# Properties predicted by machine learning for materials that may not exist (not calculations)

Formula; Symmetry; Functional; Bulk modulus [GPa]
La8InBi5; #82; ML-r2SCAN+rVV10; 50.6
Mo16ScAl15O47; P1; ML-r2SCAN meta-GGA; 200
LaHf34In2Te40; #216; ML-r2SCAN meta-GGA; 78
KGaTiO4; #4; ML-r2SCAN meta-GGA; 35.4
Y3AlFeGeS8; #8; ML-r2SCAN meta-GGA; 59
MgCr2O7 (magnesium dichromate); #4; ML-r2SCAN meta-GGA; 20.6
Tl2VF6; #71; ML-r2SCAN+U; 24.0
La3Tb3Al2Cl6; Fmmm; ML-r2SCAN+rVV10; 49.3
Zn3Sc2O6; #1; ML-r2SCAN meta-GGA; 144
SrCaCu; P6/mmm; ML-r2SCAN meta-GGA; 21.2
AgGa2Al; #160; ML-r2SCAN meta-GGA; 77
Mg2Cd2BiAu3; #33; ML-r2SCAN meta-GGA; 73